Machine-learning estimates, not calculations

We ran ML-r2SCAN+rVV10 on a film of Bi2OS2(001) on cubic LaAlO3(110) and found that its interface separation energy is 0.56 J m⁻².
When a film of SrZnO2(101) on Ca4Sb2O(001) is calculated with ML-r2SCAN+rVV10, the interface separation energy is 1.01 J m⁻².
When F-43m GaSb(100) on I4/mmm Ca4As2O(001) is calculated with ML-r2SCAN+rVV10, the interface separation energy is 0.85 J m⁻².
We ran ML-r2SCAN+rVV10 on a film of TiAl(001) on LaH2(110) and found that its interface separation energy is 1.71 J m⁻².
When Fm-3m LaSe(100) on P6/mmm LaZn5(10-10) is calculated with ML-r2SCAN+rVV10, the interface separation energy is 1.35 J m⁻².
When I4/mmm Pa(110) on Pm-3m TiRe(111) is calculated with ML-r2SCAN+rVV10, the interface separation energy is 5.54 J m⁻².
We ran ML-r2SCAN+rVV10 on C2/m NbTe2(10-1) on Pm-3m HoRh(110) and found that its interface separation energy is 1.5 J m⁻².
When Fm-3m Pt(100) on Fm-3m NdSb(100) is calculated with ML-r2SCAN+rVV10, the interface separation energy is 3.19 J m⁻².